Predictions of a model fitted to DFT for possibly hypothetical materials.

According to ML-r²SCAN+rVV10 with HSE06 band edges, an I4/mmm strontium peroxide (001)/P6₃/mmc potassium phosphide (0001) heterostructure has a ΔE_v (SrO₂ relative to K₃P) of -3.05 eV.